Properties predicted by machine learning

[ML-r2SCAN+rVV10] glassy Al0.64Sn0.22Ga0.14Ox (remark: a learned potential made the glass): mean cation coordination number = 4.9
[ML-r2SCAN] Bi6B4Sb2N2O9 (P-1): stiffness matrix element C66 = 24 GPa